R-3m NaYS2(10-14) on P4/nmm NdSF(001) / ML-r2SCAN+rVV10 (remark: this method failed a lab check) / W_sep 1.0 J/m²
a-Ga2O3 on top of SiGe / ML-r2SCAN with hybrid band edges (remark: a learned potential made the glass; this method failed a lab check) / electron barrier height -0.3 eV
Mn6SbO12 [R-3] / ML-r2SCAN+U (remark: without LO-TO splitting) / ω_max(Γ) 735 cm⁻¹
orthorhombic barium magnesium fluoride (BaMgF4) [Cmc21], Se-on-F substitution (SeF) / ML-r2SCAN with HSE06 band edges (remark: further charges may be stable) / (0/−1) charge transition level above the VBM 4.6 eV
hexagonal Y3PtAl3Si2 [P-62m] / ML-r2SCAN / predicted electronic band gap 0.0 eV
Ce2HfO6 [Immm] / ML-r2SCAN / electronic contribution to the dielectric constant from r2SCAN 6.4
1L-SnO in contact with graphite / ML-r2SCAN+rVV10 with HSE06 band edges (remark: this method failed a lab check) / Schottky barrier to the conduction band 2.4 eV
rhombohedral ScZnCu4NiPd [R3m] / ML-r2SCAN / plasma energy 4.7 eV